{"compound": "BaPtLi2", "space_group": "R-3m, rhombohedral", "method": "ML-DFT (r2SCAN)", "reflectance at the dip minimum [%]": 35.7}
{"compound": "Zr3Pt4Zn", "space_group": "R-3m, rhombohedral", "method": "ML-DFT (r2SCAN)", "reflectance at the dip minimum [%]": 34.4}
{"compound": "Y2Mg2Te", "space_group": "R-3m", "method": "ML-DFT (r2SCAN)", "reflectance at the dip minimum [%]": 40.0}
{"compound": "Ba4AgGa3", "space_group": "Pmm2, orthorhombic", "method": "ML-DFT (r2SCAN)", "reflectance at the dip minimum [%]": 41.5}
{"compound": "Hf3NbGa2", "space_group": "Fmm2, orthorhombic", "method": "ML-DFT (r2SCAN)", "reflectance at the dip minimum [%]": 45.5}
{"compound": "TaMnIn2", "space_group": "P4/mmm, tetragonal", "method": "ML-DFT (r2SCAN)", "reflectance at the dip minimum [%]": 46.9}
{"compound": "Zn4As3", "space_group": "I-43d, cubic", "method": "ML-DFT (r2SCAN)", "reflectance at the dip minimum [%]": 29.1}
{"compound": "CaYMgMn2", "space_group": "R-3m, rhombohedral", "method": "ML-DFT (r2SCAN)", "reflectance at the dip minimum [%]": 45.3}
{"compound": "Sc4TaZr3C8", "space_group": "R-3m", "method": "ML-DFT (r2SCAN)", "reflectance at the dip minimum [%]": 32.0}
{"compound": "SrAg2TeS4", "space_group": "I222, orthorhombic", "method": "ML-r2SCAN+rVV10", "reflectance at the dip minimum [%]": 28.8}
{"compound": "Ti3Ta2MoB4", "space_group": "P2/m, monoclinic", "method": "ML-DFT (r2SCAN)", "reflectance at the dip minimum [%]": 47.1}
{"compound": "SrSnAsO6", "space_group": "R-3m, rhombohedral", "method": "ML-DFT (r2SCAN)", "reflectance at the dip minimum [%]": 3.0}